| compound | space group | system | theory | remark | result |
|---|---|---|---|---|---|
| Pr₂Sm₂Ni₃As₁₀Pd₃ | Cm, monoclinic | paired Ni-on-As and As-on-Ni antisites, charge: 0 | ML-r2SCAN | - | formation energy of a close antisite pair 1.72 eV |
| K(110) on NaCl(110) (rock salt structure) | - | - | ML-r2SCAN+rVV10 | this method failed a lab check | work of separation 0.24 J m⁻² |
| GaP/Al₀.₈₁₂₅Ga₀.₁₈₇₅As₀.₈₇₅P₀.₁₂₅ heterojunction, coherently strained to (001)-oriented Al₀.₇₅Ga₀.₂₅As | - | - | ML-HSE06+SOC | this method failed a lab check | conduction band offset Ec(Al₀.₈₁₂₅Ga₀.₁₈₇₅As₀.₈₇₅P₀.₁₂₅) − Ec(GaP) 0.14 eV |
| Co2SiIrPt2O12 | P63/mmc | (10-10) surface | ML-r2SCAN | - | work function 6.66 eV |
| dizirconium carbide (Zr₂C) | R-3m, rhombohedral | (01-15) facet | ML-r2SCAN+rVV10 | - | work function 3.55 eV |
| Ti₃Tc on an a-HfO₂ substrate | - | - | ML-r2SCAN | a learned potential made the glass; this method failed a lab check | effective metal work function 3.58 eV |
| amorphous W42B50Zr8 | - | - | ML-r2SCAN | a learned potential made the glass | density 12.82 g/cc |
| BaCrO3 | Pnma | - | ML-r2SCAN+U+rVV10 | - | modulus of elasticity in shear 43.8 GPa |
| barium metatantalate (BaTa₂O₆) | Pbam, orthorhombic | (010) facet | ML-RPBE | - | ΔE_H (RPBE) 1.13 eV |
| BaMnMoO6 | P312 | (11-20) surface | ML-r2SCAN+U | - | surface energy σ 0.77 J m⁻² |
| CaMnTi₂O₆ | P3, trigonal | V_O center | ML-r2SCAN with HSE06 band edges | further charges may be stable | (-/0) acceptor level above the valence band 3.15 eV |
| RbTl₂TaSe₄ | I-42m, tetragonal | - | ML-r2SCAN and r2SCAN+rVV10 | - | static εr 14.6 |